Estimated by a model fitted to DFT

Calculations on Se_i, q = +2 in hafnon, HfSiO4 with ML-predicted r2SCAN yield a migration barrier of 1.05 eV.
Calculations on a vacant Ga site directly beside Na occupying one Ga site in zinc-blende GaAs with surrogate HSE06 (remark: shallow levels aren't counted) yield a transition level below conduction band (-1/-2) of 0.74 eV.
With ML-predicted HSE06, we obtain for the nearest-neighbour pair of substitutional Ru on the Si site and the Na_i defect in silicon a reaction energy gain for Ru_Si(+2) + Na_i(+1) → Ru_Si–Na_i(+3) of -0.57 eV.
With ML-estimated HSE06, we obtain for Li at a site normally held by La adjacent to the Sr-on-La substitution in hexagonal La2O3 a binding energy with pair and constituents neutral of 0.8 eV.
With surrogate HSE06, we obtain for La at a site normally held by Al next to Sn at a site normally held by Al in α-Al2O3 an association energy for La_Al(0) + Sn_Al(-1) + e⁻ → La_Al–Sn_Al(-2) of 0.39 eV.
With ML-estimated HSE06, we obtain for sulfur at a nitrogen site paired with interstitial sodium in β-Si3N4 a binding energy of the neutral pair of 2.24 eV.
Calculations on O interstitial with charge +2 in C (Fd-3m) (diamond-cubic) with ML-predicted r2SCAN yield a migration barrier of 3.97 eV.
With ML-HSE06, we obtain for a complex of a single Cr interstitial and Ta occupying one Sn site at nearest-neighbour separation in tetragonal rutile SnO2 a complex binding energy, Ta_Sn(+1) + Cr_i(+3) → Ta_Sn–Cr_i(+4) of -1.01 eV.
With ML-HSE06, we obtain for La on W's site next to Sc on W's site in 2H-WSe2 a binding energy (positive if they attract) (La_W(-1) + Sc_W(-1) → La_W–Sc_W(-2)) of 0.12 eV.
Calculations on vacancy-mediated Cl diffusion in Nb (Im-3m) (bcc, on Nb's site, paired with a vacancy of Nb) with ML-predicted r2SCAN yield a long-range migration barrier of 1.13 eV.
Calculations on a P_S substitution paired with a selenium atom occupying a sulfur site in bulk 2H-WS2 with surrogate HSE06 (remark: shallow levels aren't counted) yield a 0/-1 level relative to the VBM of 0.13 eV.
With surrogate HSE06, we obtain for Ta on the Ga sublattice in the first coordination shell of Br substituting for N in wurtzite GaN a binding energy (positive if they attract) (Br_N(0) + Ta_Ga(+1) → Br_N–Ta_Ga(+1)) of 0.65 eV.
With ML-estimated HSE06, we obtain for B substituting for Ge adjacent to H at an interstitial site in α-quartz GeO2 (P3121) a pair binding energy for a Fermi level at the host's own trapped hole's level of 0.11 eV.
Calculations on chromium hopping via vacancies in CoSi2 (Fm-3m) (fluorite-type, on Co's site, paired with a vacancy of Co) with surrogate r2SCAN yield a long-range migration barrier of 2.57 eV.
Calculations on Pd_i [+1] in LaAlO3 (rhombohedral) with ML-estimated r2SCAN yield a diffusion barrier of 1.74 eV.
Calculations on the Li_Mo-H_i complex in 2H-MoS2 with ML-predicted HSE06 yield a complex binding energy for total charge 0 of 1.43 eV.